{"formula": "BaSnZr3S9", "sg": "P-6c2", "case": "(11-20) surface", "xc": "ML-DFT-r2SCAN", "E_vac − E_VBM [eV]": 6.1}
{"formula": "Cu2ScSi2 (001)", "sg": "No. 139", "xc": "ML-DFT-r2SCAN", "surface energy γ [J m⁻²]": 1.9}
{"formula": "amorphous Al-Si-Sr-O (cation ratio Al:Si:Sr = 52:34:14)", "xc": "ML-r2SCAN with HSE06's shift", "remark": "a learned potential made the glass; this method failed a lab check", "predicted Tauc-plot optical bandgap [eV]": 6.1}
{"formula": "Ga4Cu3Ca2", "sg": "No. 69", "xc": "ML-DFT-r2SCAN", "formation energy per atom [eV atom⁻¹]": -0.3}
{"formula": "SnZr3O8", "sg": "No. 65", "xc": "ML-HSE06, on the structure from r2SCANh", "ion-clamped dielectric constant from the HSE06 hybrid functional": 4.2}
{"formula": "Sb2OS2", "sg": "No. 14", "xc": "ML-r2SCAN+rVV10", "predicted energy band gap [eV]": 1.7}
{"formula": "amorphous Sb17Ge19Se64", "xc": "an ML model of a learned potential", "ρ [g cm⁻³]": 4.5}
{"formula": "Ag16Be7MnGe8S32", "sg": "I-4", "case": "neutral Mn vacancy, Mn-rich", "xc": "ML-DFT-r2SCAN", "defect formation energy [eV]": 3.3}